Estimates from a network trained on simulations (not calculations).

C10H10AuCl5N2 (Ibam)
functional: ML-r2SCAN+rVV10
effective hole mass: 4.4 m0

Fr2NpF6 (P-3m1)
functional: ML-r2SCAN
effective hole mass: 48 m0

orthorhombic Ce₅N₂Br₉ (Pnma, #62)
functional: ML-r2SCAN+U
effective hole mass: 34 m0

Cs2NpPuSe4 (P2/m)
functional: ML-r2SCAN+rVV10
effective hole mass: 0.85 m0

YSbF6 (C2)
functional: ML-r2SCAN+rVV10
effective hole mass: 2.70 m0

trigonal InZrTaO₆ (P3̄1c, #163)
functional: ML-r2SCAN
effective hole mass: 2.85 m0

rhombohedral Ba₃As₂O₉ (R3̄c, #167)
functional: ML-HSE06
effective hole mass: 4.1 m0

tetragonal Rb₂MnInF₆ (I4/mmm, #139)
functional: ML-r2SCAN+U
effective hole mass: 1.76 m0